Estimates, from a fitted model

For each compound: ML-estimated optical refractive index; ML-estimated room-temperature thermal conductivity [W/(m K)]; ML-estimated band-gap energy [eV]
Ba₃N₂, 2.97, 1.12, 0.82
Gd₃In₄Bi₃S₁₅, 3.06, 0.70, 1.34
NiF₂H₄O₂ (C2/m, No. 12), 1.50, 3.24, 4.98
BaMg(GeO₃)₂, 1.76, 2.66, 4.89
Bi4Pd(SO3)4, 2.17, 1.59, 2.05
SnSeO, 2.77, 5.3, 1.49
K₃La₃GdF₁₅, 1.47, 2.30, 8.78
NiH8O2F6, 1.38, 2.36, 5.96
NH4VS3 (Pbcm), 2.35, 2.17, 1.94
I₂O₃, 2.31, 1.93, 2.31
Ag₂CoMnO₄, 2.91, 3.31, 1.35
RbFeH₄Se₂Br₃, 1.89, 0.97, 2.63
BeMoF6, 1.47, 3.62, 2.48
AgSr₄(BN₂)₃, 2.06, 2.54, 2.77
Ba2Ag2TeO6, 2.07, 1.16, 2.39
NH4HgCl2.2Br0.8 (P4/mmm), 1.80, 0.62, 3.47
Na₂GaSi₃HO₉, 1.54, 2.25, 6.06
K₄SrC₂SO₁₀, 1.52, 0.95, 6.27
FeH₄(BrO)₂, 1.75, 1.70, 3.30
CrS2Cl1.5Br0.5, 2.34, 1.72, 1.45
ReH₄AsO₄, 1.76, 2.12, 4.01
LiNdSiO4, 1.83, 2.39, 6.75
HfTe₂WO₉, 2.12, 1.45, 3.64
Si0.99Sn0.01F4, 1.23, 2.99, 11.14
K₂Zn₂Se₃O₁₂, 1.64, 1.66, 4.48
RbBrO₄, 1.56, 1.49, 4.67
BaZrH12I2O8, 1.73, 1.19, 3.93
AsSb₃F₆, 1.91, 1.06, 3.14
InIF6, 1.57, 1.15, 3.58
IrCl3O9, 1.85, 2.44, 2.48
K₃NiF₆, 1.45, 1.73, 2.35
MgH₈N₂F₄, 1.41, 2.83, 8.22